Calculated results with some random noise added

polar orthorhombic HfO2, Mg_Hf-Mg_Hf pair by approximate HSE06 (remark: the host may rearrange around Mg_Hf–Mg_Hf(0); the host may rearrange around Mg_Hf(0)) → stabilization energy of the pair in Mg_Hf(0) + Mg_Hf(0) → Mg_Hf–Mg_Hf(0) 1.28 eV